Estimates from a network trained on simulations for known or invented materials (not simulated directly)

* ZnCd4S5 (space group R3m), (11-20) surface, from the bulk band edges: ML-hybrid DFT (HSE06) ionization potential 6.56 eV
* CaZrO3 (space group R3c), (02-21) face, from the bulk band edges: ML-DFT (r2SCAN) ionization potential 6.26 eV
* Ti2VP3O14 (space group R-3), (0001) surface, from the bulk band edges: ML-DFT (r2SCAN) ionization potential 8.96 eV
* Ca2MnCrO6 (space group P21/c), (010) face, from the bulk band edges: ML-r²SCAN+U ionization potential 6.03 eV
* CaRh2O4 (space group Fd-3m), (310) face, from the bulk band edges: ML-hybrid DFT (HSE06) ionization potential 5.13 eV
* LiHoCdP2 (space group Pnma), (100) surface, from the bulk band edges: ML-DFT (r2SCAN) (remark: 4f levels left out) ionization potential 4.20 eV
* SrMg3O4 (space group Cmmm), (001) face, from the bulk band edges: ML-DFT (r2SCAN) ionization potential 3.98 eV
* CsZr7In2F35 (space group C2/m), (11-1) surface, from the bulk band edges: ML-hybrid DFT (HSE06) ionization potential 11.37 eV
* TlAlP2 (space group I-42d), (110) face, from the bulk band edges: ML-DFT (r2SCAN) ionization potential 5.45 eV
* Ca4Zn2CrMoN8 (space group Pmn21), (110) face, from the bulk band edges: ML-DFT (r2SCAN) ionization potential 3.41 eV
* Y2ScCrS6 (space group P21/c), (10-1) face, from the bulk band edges: ML-hybrid DFT (HSE06) ionization potential 6.31 eV
* V2B2O5 (space group P-1), (11-2) face, from the bulk band edges: ML-hybrid DFT (HSE06) ionization potential 4.22 eV
* YMgInS3 (space group Cmcm), (130) face, from the bulk band edges: ML-r²SCAN+rVV10 ionization potential 4.85 eV
* Rb6CoS4 (space group P63mc), (10-10) face, from the bulk band edges: ML-r²SCAN+rVV10 ionization potential 2.05 eV
* BaTaO3Br (space group Pnma), (100) face, from the bulk band edges: ML-DFT (r2SCAN) ionization potential 6.46 eV
* Ca2MgTeO6 (space group C2/m), (20-1) surface, from the bulk band edges: ML-hybrid DFT (HSE06) ionization potential 5.62 eV
* Bi2Sc2Al2O9 (space group Pbam), (001) face, from the bulk band edges: ML-hybrid DFT (HSE06) ionization potential 5.40 eV
* NaCrSi2O6 (space group C2/c), (110) surface, from the bulk band edges: ML-hybrid DFT (HSE06) ionization potential 7.72 eV
* Ga2GeTe (space group I-42d), (001) face, from the bulk band edges: ML-hybrid DFT (HSE06) ionization potential 4.72 eV
* AgTiNbO5 (space group Pnma), (010) face, from the bulk band edges: ML-DFT (r2SCAN) ionization potential 6.46 eV
* Ag2InAlSe4 (space group I-42m), (102) surface, from the bulk band edges: ML-DFT (r2SCAN) ionization potential 5.59 eV
* Ga2SiTe (space group I-42d), (110) face, from the bulk band edges: ML-DFT (r2SCAN) ionization potential 4.93 eV
* Rb10PuU3ZnTe15 (space group Cmcm), (041) face, from the bulk band edges: ML-hybrid DFT (HSE06) ionization potential 4.43 eV
* KNiAlF6 (space group Pnma), (101) surface, from the bulk band edges: ML-hybrid DFT (HSE06) ionization potential 8.35 eV